Neural-network predictions for known or invented materials (not calculations)

Calculations on Au (100) [Fm-3m]/FeGa3 (001) [P42/mnm] with ML-r2SCAN+rVV10 with HSE06 band edges (remark: this method failed a lab check) yield a Schottky barrier height for electrons of 0.49 eV. With ML-r2SCAN+rVV10 with HSE06 band edges, we obtain for Ag2F (01-11) [P-3m1]/Ba2OTe (001) [P4/nmm] (remark: this method failed a lab check) a Schottky barrier height for electrons of 1.25 eV. With ML-r2SCAN+rVV10 with HSE06 band edges, we obtain for Ti (0001) [P63/mmc]/CaZrO3 (001) [Pnma] (remark: this method failed a lab check) a Schottky barrier height for electrons of 0.67 eV. With ML-r2SCAN+rVV10 with HSE06 band edges, we obtain for ThIr5 (0001) [P6/mmm]/LiCoO2 (10-14) [R-3m] (remark: this method failed a lab check) a Schottky barrier height for electrons of 1.81 eV. With ML-r2SCAN+rVV10 with HSE06 band edges, we obtain for PdSb2 (100) [Pa-3]/SiC (111)B [F-43m] (remark: this method failed a lab check) a Schottky barrier height for electrons of 0.66 eV. Calculations on InTe (110) [Fm-3m]/ScPO4 (100) [I41/amd] with ML-r2SCAN+rVV10 with HSE06 band edges (remark: this method failed a lab check) yield a Schottky barrier height for electrons of 2.21 eV. Calculations on NbGa3 (001) [I4/mmm]/CuInS2 (101) [I-42d] with ML-r2SCAN+rVV10 with HSE06 band edges (remark: this method failed a lab check) yield a Schottky barrier height for electrons of 0.23 eV. With ML-r2SCAN+rVV10 with HSE06 band edges, we obtain for P21/c MoO2(10-1) on P212121 BaSiO3(001) (remark: this method failed a lab check) a Schottky barrier height for electrons of 3.05 eV.